Machine-learning estimates for real and hypothetical materials

We ran ML-r2SCAN+rVV10 on the (001) surface of ErSCl (P4/nmm) (remark: 4f levels left out) and found that its IP is 6.85 eV.
We ran ML-r2SCAN+rVV10 on K3PS4 (#62) (at a temperature of 300 K) and found that its phonon thermal conductivity of the isotopically pure crystal is 0.54 W m⁻¹ K⁻¹.